Surrogate-model predictions:

ML-r²SCAN+rVV10 gives amorphous 68SnO$_2$·21ZnO·11HfO$_2$ (remark: a learned potential made the glass) a Young modulus of 126 GPa.
ML-DFT (r2SCAN) predicts that ScHf$_4$Co$_5$ (P4/mmm) has an elastic shear modulus of 83 GPa.